Machine-learning estimates, not calculations

formula	theory	remark	work of separation [J/m²]
Pm-3m Cu3Au(100) on I-42d CuBSe2(101)	ML-predicted r2SCAN+rVV10	this method failed a lab check: work of separation	2
orthorhombic Mo2C(101)/tetragonal TiAlN2(001) [rock salt (100)] interface	ML-predicted r2SCAN+rVV10	-	4
Fm-3m Pt(100) on Fm-3m HfC(100)	ML-predicted r2SCAN+rVV10	-	4
I4/mmm Pt2Si(112) on Pnma LaLuO3(100)	ML-predicted r2SCAN+rVV10	this method failed a lab check: work of separation	1.7
I4/mcm Ni2B(101) on Fm-3m SrTe(100)	ML-predicted r2SCAN+rVV10	this method failed a lab check: work of separation	1.3
rhombohedral SrSn2As2(0001)/tetragonal TiSb2(110) interface	ML-predicted r2SCAN+rVV10	-	0.8
cubic LaPb3(100)/β-W(110) interface	ML-predicted r2SCAN+rVV10	-	2.7
cubic TiRu(100)/monoclinic TiO(20-1) interface	ML-predicted r2SCAN+rVV10	-	5
CsCl-type TbZn(110)/tetragonal Ba3In2O6(001) interface	ML-predicted r2SCAN+rVV10	this method failed a lab check: work of separation	1.8
Pm-3m LaSn3(100) on Fm-3m Al(110)	ML-predicted r2SCAN+rVV10	-	1.4
tetragonal VNi3(112)/rhombohedral MgCN2(01-12) interface	ML-predicted r2SCAN+rVV10	this method failed a lab check: work of separation	1.2
trigonal Nd2O2Se(0001)/cubic ZrO2(111) interface	ML-predicted r2SCAN+rVV10	-	1.6
Ga(010)/ZnF2(110)	ML-predicted r2SCAN+rVV10	this method failed a lab check: a work of adhesion's change between two substrates	0.6
pyrochlore Bi2Ru2O7(100)/fcc Co(110) interface	ML-predicted r2SCAN+rVV10	-	2.3
tetragonal Sn(100)/hexagonal Ti2AlC(0001) interface	ML-predicted r2SCAN+rVV10	-	3.4
monoclinic TiS3(001)/cubic KBr(100) interface	ML-predicted r2SCAN+rVV10	-	0.2
α2-Ti3Al(10-10)/monoclinic Ga2O3(100) interface	ML-predicted r2SCAN+rVV10	this method failed a lab check: work of separation	2.2
Al(001)/MgB-terminated MgB2(10−14)	ML-predicted r2SCAN+rVV10	this method has passed no lab check, and failed one on pairs that react	2
antiperovskite K3OI(100)/cubic K2O(111) interface	ML-predicted r2SCAN+rVV10	-	0.4
hexagonal TaB2(10-11)/rhombohedral BaSiF6(11-20) interface	ML-predicted r2SCAN+rVV10	this method failed a lab check: work of separation	0.4
tetragonal InBi(001)/cubic ZrC(100) interface	ML-predicted r2SCAN+rVV10	-	0.8
P-6m2 WC(10-10) on Pa-3 RuSe2(100)	ML-predicted r2SCAN+rVV10	this method failed a lab check: work of separation	1.7
Pnnm CaCl2(110) on I-42d CuInTe2(110)	ML-predicted r2SCAN+rVV10	-	0.2
tetragonal Nb3Si(110)/CsCl-type TbZn(110) interface	ML-predicted r2SCAN+rVV10	-	3
β′-TaRu(101)/cubic GaSb(110) interface	ML-predicted r2SCAN+rVV10	this method failed a lab check: work of separation	2.3
D0a TaNi3(001)/tetragonal NbP(001) interface	ML-predicted r2SCAN+rVV10	-	4.6
tetragonal PdS(001)/cubic KZnF3(100) interface	ML-predicted r2SCAN+rVV10	-	0.7
cubic V3Sb(100)/tetragonal Ti5Si4(101) interface	ML-predicted r2SCAN+rVV10	-	3.9
CsCl-type TmTl(111)/trigonal MgBe2N2(0001) interface	ML-predicted r2SCAN+rVV10	this method failed a lab check: work of separation	1.2
fcc Al(111)/cubic Fe4N(111) interface	ML-predicted r2SCAN+rVV10	-	4.2
ε-Cu15Si4(100)/cubic SiC2N4(100) interface	ML-predicted r2SCAN+rVV10	this method failed a lab check: work of separation	0.9
Fd-3m LaNi2(110) on Fm-3m CdF2(110)	ML-predicted r2SCAN+rVV10	this method failed a lab check: work of separation	2.5